formula, symmetry, theory, remark, result
MnAl2Sn, P42/mnm, ML-DFT-r2SCAN, -, G 55 GPa
MoAl5/SiGe(001) contact, -, ML-DFT-r2SCAN, -, interfacial energy γ 1.1 J/m^2
Mg2GeTe2Se2, C2, ML-DFT-r2SCAN, -, electronic part of the relative permittivity at the r²SCAN level 6.4
"amorphous SiO2/HfO2 with a mixed-oxide dipole layer (50% Ge, 50% Sm)", -, ML-DFT-r2SCAN, a learned potential made the glass; this method failed a lab check; the HfO2 is largely crystalline, V_t shift -0.26 V